Estimates, from a fitted model

Columns: ML-estimated second-order elastic constant C44 [GPa]; ML-estimated θ_D [K]
Ir₀.₃₈Sb₀.₆₂ 78, 290
Pr₀.₂₆Hf₀.₇₄O₁.₉₀₉ 86, 440
Li0.8Ag0.2Br 9.9, 190
Co₂HfTm₃ 23.8, 200
B₄.₁₈₂F₀.₀₄C 159, 1500
FeMoW 103, 390
cubic Ce₀.₂₇V₀.₇₃ (Im3̄m, cubic) 23.1, 210
Mo₃Sb₆Te 71, 280
SiGa2 37.4, 340
Ag₃XeYb₃ 18.4, 140
TbBrO 17.2, 240
K₀.₈Li₀.₂Br 6.0, 180
Ir₀.₁₃Rh₀.₈₇ 196, 470
PdTi₃ 40.0, 350
Co0.47Ni0.53 122, 460
ScFeCl₆ 9.9, 220
Cs₂YAgF₆ 13.6, 220
P₈N 10.1, 350
Cu0.4Pd0.6Br 12.3, 160
KBr0.8Cl0.2 5.5, 180
P63/m Ca5Sb3ClO12 39.2, 420
MoC 246, 760
LiPtI5 9.9, 120
Au₀.₉₅F₀.₀₅ 31.5, 160